Estimates for ideal, clean interfaces

| compound | method | remark | interfacial work of separation [J/m2] |
|---|---|---|---|
| orthorhombic PtGeSe(010) covered by orthorhombic CoB(110) | estimated r2SCAN+rVV10 | this method failed a lab check: work of separation | 1.99 |
| full-Heusler Co2MnSn(111) covered by monoclinic TaTe2(20-1) | estimated r2SCAN+rVV10 | - | 1.82 |
| monoclinic Ta2O5(110) covered by hexagonal NbB2(0001) | estimated r2SCAN+rVV10 | this method failed a lab check: work of separation | 2.31 |
| hexagonal Ru7B3(11-20) covered by tetragonal CoSn2(110) | estimated r2SCAN+rVV10 | - | 3.39 |